a ZrTe$_5$(010) (Cmcm)/Ba$_3$In$_2$O$_6$(001) (I4/mmm) stack was studied in ML-r2SCAN+rVV10 with HSE06 band edges (remark: this method failed a lab check), where its electron barrier equals 1.04 eV.
a CoSi(111) (P2$_1$3)/Bi$_2$O$_2$Se(103) (I4/mmm) stack was studied in ML-r2SCAN+rVV10 with HSE06 band edges (remark: this method failed a lab check), where its electron barrier equals -0.38 eV.
Within ML-r2SCAN+rVV10 with HSE06 band edges, a MnPt(110) (P4/mmm)/SrO(100) (Fm$\bar{3}$m) stack (remark: this method failed a lab check) is found to have an electron barrier of 1.76 eV.
Within ML-r2SCAN+rVV10 with HSE06 band edges, P4/nmm Ta2Se(001) on Fm-3m MgO(100) (remark: this method failed a lab check) is found to have an electron barrier of 4.28 eV.